Learned estimates of DFT results for materials that may not exist (not first-principles results)

We ran ML-r2SCAN meta-GGA on a (10-14)-oriented Co14InTi12Mg surface [R-3] and found that its work function φ is 3.72 eV.
When a neutral missing Se atom in CdMg2Se3 [R3] (Se-rich) is calculated with ML-r2SCAN+rVV10, the formation energy is 3.42 eV.